## GeSSe3 (No. 2), In_Ge defect
ML-HSE results
remark: further charges may be stable
(+1/0) defect level above the top of the valence band: 0.41 eV

## SSeSn2 (No. 160), Se_Sn defect
ML-DD-RSH-CAM results
remark: further charges may be stable
(+1/0) defect level above the top of the valence band: 0.01 eV

## BiCa3P (No. 127), Ca_i defect
ML-HSE results
remark: further charges may be stable
(+1/0) defect level above the top of the valence band: 0.88 eV

## GaInO3 (No. 148), Hf_In defect
ML-HSE results
remark: further charges may be stable
(+1/0) defect level above the top of the valence band: 3.42 eV

## MoN3Nd (No. 161), V_Mo defect
ML-HSE results
remark: further charges may be stable; 4f levels left out
(+1/0) defect level above the top of the valence band: 1.56 eV

## Ca2In2O5 (No. 12), Sn_In defect
ML-DD-RSH-CAM results
remark: further charges may be stable
(+1/0) defect level above the top of the valence band: 4.61 eV

## AlAs2B (No. 122), V_As defect
ML-HSE results
remark: further charges may be stable
(+1/0) defect level above the top of the valence band: 0.79 eV

## IrPTe (No. 14), V_Ir defect
ML-r2SCAN with HSE06 band edges results
remark: further charges may be stable
(+1/0) defect level above the top of the valence band: 0.40 eV